Rough figures, taken from calculations and perturbed at random.

Entry for a Mg dopant on a B site complexed with an Al dopant on a B site (MgB–AlB) in h-boron nitride (remark: Al_B–Mg_B(-1) is lower with its parts further apart): approximate r2SCAN meta-GGA pairing energy (positive if bound) for (Al_B-Mg_B)¹⁻ from Al_B⁰ + Mg_B¹⁻ = 1.31 eV.
Result for S at a substitutional site complexed with N at a substitutional site (SGe–NGe) in α-germanium, approximate HSE06 hybrid DFT level, pairing energy (positive if bound) for Fermi energy at the valence band edge: 1.76 eV.
For a Zr dopant on an Al site complexed with a Ge dopant on an Al site (ZrAl–GeAl) in α-aluminum(III) oxide (remark: some electrons of Ge_Al–Zr_Al(-3) may be the host's own), the approximate HSE06 hybrid DFT pairing energy (positive if bound) for (Ge_Al-Zr_Al)³⁻ from Ge_Al²⁻ + Zr_Al¹⁻ is 1.2 eV.
In the case of an oxygen divacancy (VO–VO) in periclase (magnesium monoxide), the pairing energy (positive if bound) for Fermi energy at the conduction band edge from approximate HSE06 hybrid DFT is about 0.0 eV.
The approximate HSE06 hybrid DFT number for the pairing energy (positive if bound) for Fermi energy at the conduction band edge of a F interstitial defect complexed with a Fe dopant on a Ga site (Fᵢ–Fe_Ga) in wurtzite gallium mononitride (P6₃mc, #186) (remark: Fe_Ga–F_i can rearrange into a lower defect; F_i can rearrange into a lower defect) is about -0.38 eV.
We consider an O vacancy defect complexed with a Hf dopant on an Al site (VO–HfAl) in corundum (aluminum(III) oxide), for which the approximate r2SCAN meta-GGA pairing energy (positive if bound) for (Hf_Al-Vac_O)¹⁻ from Hf_Al¹⁻ + Vac_O⁰ is about 2.60 eV.
Here the pairing energy (positive if bound) for Fermi level at the host's own trapped hole's level for a Ti dopant on a Zr site complexed with a Sr dopant on a Zr site (TiZr–SrZr) in monoclinic zirconium(IV) oxide (remark: the host may rearrange around Sr_Zr–Ti_Zr(0); the host may rearrange around Sr_Zr(+2); the host may rearrange around Ti_Zr(+2)) is given by approximate HSE06 hybrid DFT as about 0.29 eV.
In the approximate r2SCAN meta-GGA description of an oxygen divacancy (VO–VO) in hafnium zirconate (Pc, #7, chemically ordered alloy), the pairing energy (positive if bound) for (Vac_O-Vac_O)⁴⁺ from Vac_O²⁺ + Vac_O²⁺ is -0.20 eV.
